These calculated values have been blurred a little, so none is exact

| crystal | symmetry | system | method | remark | result |
|---|---|---|---|---|---|
| HZO (HfZrO$_{4}$) | Pc, #7 | lanthanum–tungsten defect pair (La$_\text{Zr}$–W$_\text{Hf}$), ordered mixed crystal | approximate HSE06 hybrid DFT | some electrons of La_Zr–W_Hf(-5) may be the host's own; La_Zr–W_Hf(-5) may not be converged; La_Zr–W_Hf(-7) may not be converged; some electrons of La_Zr–W_Hf(-7) may be the host's own; the host may rearrange around La_Zr–W_Hf(-7) | ε(5-/7-) − E$_{v}$ 5.41 eV |
| germanium (Ge) | - | silicon-vacancy complex (Si$_\text{Ge}$–Vac$_\text{Ge}$) | approximate HSE06 hybrid DFT | - | acceptor ionization energy (0/-) 0.26 eV |
| hafnon (hafnium silicate) | - | aluminum–vacancy defect pair (Al$_\text{Si}$–Vac$_\text{O}$) | approximate HSE06 hybrid DFT | - | ε(2-/3-) − E$_{v}$ 6.76 eV |
| baddeleyite-type hafnia | - | carbon–vacancy defect pair (C$_\text{O}$–Vac$_\text{O}$) | approximate HSE06 hybrid DFT | - | acceptor ionization energy (0/-) 4.49 eV |